Properties predicted by machine learning for possibly hypothetical materials (not calculations).

Cs2Zn3S4 in #72, (001) face
functional: ML-r2SCAN meta-GGA
VBM depth below vacuum: 2.64 eV

Ir2S3 in #60, (100) face
functional: ML-r2SCAN meta-GGA
VBM depth below vacuum: 5.23 eV

CsSc13Ti6S32 in P2/m, (111) surface
functional: ML-r²SCAN+rVV10
VBM depth below vacuum: 5.89 eV

Hf3SiO8 in I-42m, (103) surface
functional: ML-r²SCAN+rVV10
VBM depth below vacuum: 7.07 eV

TlTmSe2 in R-3m, (11-26) surface
functional: ML-r2SCAN meta-GGA
remark: 4f levels left out
VBM depth below vacuum: 4.91 eV

Ca2Mg5Si8O22Cl2 in #12, (110) face
functional: ML-r2SCAN meta-GGA
VBM depth below vacuum: 7.16 eV

Mn2(PH2)Cl3 in #31, (100) face
functional: ML-r2SCAN meta-GGA
VBM depth below vacuum: 5.94 eV

Hf2Th3Zr2TeO16 in #8, (001) face
functional: ML-r2SCAN meta-GGA
VBM depth below vacuum: 5.85 eV

Be2InPN4 in P3m1, (10-10) surface
functional: ML-r2SCAN meta-GGA
VBM depth below vacuum: 5.04 eV

Sr8Bi4H2O in #139, (213) face
functional: ML-r2SCAN meta-GGA
VBM depth below vacuum: 3.11 eV

Al3Ga7SiSb10 in #2, (1-11) face
functional: ML-r2SCAN meta-GGA
VBM depth below vacuum: 4.76 eV

CdZn3Te4 in #4, (001) face
functional: ML-r²SCAN+rVV10
VBM depth below vacuum: 5.46 eV

KLaZnGa4Te6Se in Cmcm, (021) surface
functional: ML-r²SCAN+rVV10
VBM depth below vacuum: 4.90 eV

Mg2Sn2As3P in #5, (30-1) face
functional: ML-r²SCAN+rVV10
VBM depth below vacuum: 5.35 eV

Li2ZnSnS4 in #12, (111) face
functional: ML-r²SCAN+rVV10
VBM depth below vacuum: 5.94 eV

CuCoAcO4 in #63, (010) face
functional: ML-r2SCAN meta-GGA
VBM depth below vacuum: 5.38 eV

CsYGeBr6 in #149, (0001) face
functional: ML-r²SCAN+rVV10
VBM depth below vacuum: 5.40 eV

Pb4Ti2Nb2O13 in #20, (100) face
functional: ML-r2SCAN meta-GGA
VBM depth below vacuum: 5.80 eV

NiZn2O3 in #9, (11-1) face
functional: ML-r2SCAN meta-GGA
VBM depth below vacuum: 5.32 eV

Gd7GaMo12O48 in Cm, (001) surface
functional: ML-r2SCAN meta-GGA
VBM depth below vacuum: 8.24 eV

RbNaGd2Ti4Si4O20 in #12, (31-2) face
functional: ML-r2SCAN meta-GGA
VBM depth below vacuum: 6.45 eV

PbSiO4 in #13, (010) face
functional: ML-r2SCAN meta-GGA
VBM depth below vacuum: 7.54 eV

Cs2KZn2F7 in #139, (001) face
functional: ML-r2SCAN meta-GGA
VBM depth below vacuum: 5.10 eV

SnGe4Te4S in #160, (11-20) face
functional: ML-r2SCAN meta-GGA
VBM depth below vacuum: 4.80 eV